Estimates from a network trained on simulations for known or invented materials (not first-principles results)

Calculations on monolayer GeSe on Ru(10-10) with ML-r2SCAN+rVV10 with HSE06 band edges (remark: this method failed a lab check) yield a Φ_Bn of 0.67 eV.
With ML-r²SCAN, we obtain for the interface between crystalline RuTa and a-SiO2 (remark: a learned potential made the glass) an unrelaxed interfacial separation energy per unit area of 2.23 J/m².